Properties predicted by machine learning (not first-principles results).

Calculations on RuSi (space group Fd-3m, #227) with ML-r²SCAN yield a maximum local magnetic moment of 0.333 μ_B.
With ML-r2SCAN+U, we obtain for CrTiWO6 (space group P-421m) a maximum local magnetic moment of 2.45 μ_B.